ML estimates for materials that may not exist (not first-principles results):

HfSc₃K₃Se₈ (#166) by ML-DFT (r2SCAN) => average electron effective mass 0.77 mₑ
SrLaF5 (P4/mmm) by ML-DFT (r2SCAN) => average electron effective mass 18.4 mₑ
C6H12Cl4N2O2Hf (P-1) by ML-r2SCAN+rVV10 => average electron effective mass 14.9 mₑ
HgTl₃Rb₃Cl₈ (#4) by ML-r2SCAN+rVV10 => average electron effective mass 1.18 mₑ
Ta₃Bi₂RbCs₂O₁₂ (#11) by ML-r2SCAN+rVV10 => average electron effective mass 0.94 mₑ
BiSbO4Cl·2H2O (Cmcm) by ML-DFT (r2SCAN) => average electron effective mass 1.08 mₑ
Se₄H₃₂N₂O₂₀P₄Zn (#2) by ML-r2SCAN+rVV10 => average electron effective mass 3.1 mₑ
C16H18Cl2O4 (P-1) by ML-r2SCAN+rVV10 => average electron effective mass 6.0 mₑ
CuLaBaTe₃ (#160) by ML-r2SCAN+rVV10 => average electron effective mass 0.53 mₑ
BaCeN2 (Cmmm) by ML-DFT (r2SCAN) => average electron effective mass 1.54 mₑ
ScTiBi₂O₆ (#15) by ML-r2SCAN+U => average electron effective mass 0.83 mₑ
K2ReBr4F2 (C2/m) by ML-r2SCAN+rVV10 => average electron effective mass 15.9 mₑ
BeSiP₂ (#26) by ML-r2SCAN+rVV10 => average electron effective mass 0.37 mₑ
Rb2FeSeS9 (P-1) by ML-r2SCAN+rVV10 => average electron effective mass 4.6 mₑ
CuMgS₂O₈ (#14) by ML-DFT (r2SCAN) => average electron effective mass 19.4 mₑ
BiSbCl6 (Pmn21) by ML-DFT (r2SCAN) => average electron effective mass 1.35 mₑ
N₂H₈ReI₆ (#225) by ML-r2SCAN+rVV10 => average electron effective mass 0.87 mₑ
InPbLiO₄ (#74) by ML-r2SCAN+rVV10 => average electron effective mass 0.34 mₑ
AgY₄SBr₁₁ (#156) by ML-r2SCAN+rVV10 => average electron effective mass 1.71 mₑ
CoK₂H₇ (#15) by ML-DFT (r2SCAN) => average electron effective mass 1.62 mₑ
VAl₂ZnO₆ (#15) by ML-r2SCAN+U => average electron effective mass 8.3 mₑ
CeNa₂RbSb₂ (#164) by ML-r2SCAN+rVV10 => average electron effective mass 4.0 mₑ
GaHO (#216) by ML-DFT (r2SCAN) => average electron effective mass 0.36 mₑ
TiPo2O6 (C2/c) by ML-DFT (r2SCAN) => average electron effective mass 1.49 mₑ
ScYLi₂Te₄ (#10) by ML-r2SCAN+rVV10 => average electron effective mass 0.51 mₑ
Co₂Sr₃O₆ (#12) by ML-r2SCAN+U => average electron effective mass 5.5 mₑ
P4Se4 (C2/c) by ML-r2SCAN+rVV10 => average electron effective mass 0.84 mₑ
Al₂GaBiS₆ (#8) by ML-r2SCAN+rVV10 => average electron effective mass 0.63 mₑ
La4Hf3O12 (R-3) by ML-r2SCAN+rVV10 => average electron effective mass 4.1 mₑ
ErAgCsCl₆ (#5) by ML-r2SCAN+rVV10 => average electron effective mass 13.2 mₑ
VAgRb₂Se₄ (#70) by ML-r2SCAN+rVV10 => average electron effective mass 4.0 mₑ
MgCeRbBr₆ (#148) by ML-r2SCAN+U+rVV10 => average electron effective mass 48 mₑ